Surrogate-model predictions

crystal	case	theory	remark	result
hafnon, HfSiO4	single Si vacancy next to Mn occupying one Si site	ML-HSE06	shallow levels aren't counted	transition level above valence band (-5/-6) 5.16 eV
2H-WSe2	substitutional As on the W sublattice next to substitutional Ta on the W sublattice	surrogate HSE06	-	association energy for As_W(0) + Ta_W(-1) → As_W–Ta_W(-1) 0 eV